Machine-learning estimates, not calculations

AlN (space group P63mc), Se migration by the vacancy mechanism, wurtzite, on N's site, paired with a vacancy of N, charge 0 by ML-predicted r²SCAN => migration barrier 5.13 eV
monoclinic hafnium oxide, diffusion of interstitial boron, q=-1 by ML-HSE => migration barrier 1.84 eV